Machine-learning estimates, not calculations

Formula; Symmetry; System; Method; Result
crystalline InGaZnO4, with Ga and Zn ordered in rows; -; Na on Ga's site next to Sb on In's site; ML-estimated HSE06; fixed-charge binding energy for Na_Ga(-1) + Sb_In(+2) → Na_Ga–Sb_In(+1) 0.84 eV
zinc-blende InP; F-43m; Mn-on-In substitution in the first coordination shell of one C atom in place of a host In atom; surrogate HSE06; Fermi-level-dependent binding energy at the conduction band's bottom 0.33 eV
cuprite Cu2O; -; C on O's site next to interstitial H; estimated HSE06; complex binding energy with E_F at the valence band's top 0.56 eV
bulk 2H-WS2; -; nearest-neighbor pair of substitutional lanthanum on the tungsten sublattice and germanium at a tungsten site; estimated HSE06; energy gain upon Ge_W(-2) + La_W(-1) → Ge_W–La_W(-3) -0.58 eV